{"compound": "CdBr2 (cadmium dibromide)", "space_group": "C2/m", "system": "at a temperature of 300 K", "method": "ML-r2SCAN+rVV10", "isotopically pure lattice thermal conductivity [W/(m K)]": 1.33}
{"compound": "SrSnTeI", "space_group": "P-3m1", "method": "ML-r2SCAN+rVV10", "formation energy [eV per atom]": -1.20}
{"compound": "PrIr4B4 (210)", "space_group": "P42/n", "method": "an ML model of the study of adsorption in HSE06+D4 (starting from r2SCAN+rVV10's structures)", "adsorption energy of CO by HSE06+D4 [eV]": -2.21}
{"compound": "Ba5Hf2V10Sn3O40", "space_group": "R3", "method": "ML-HSE06", "electronic permittivity": 3.47}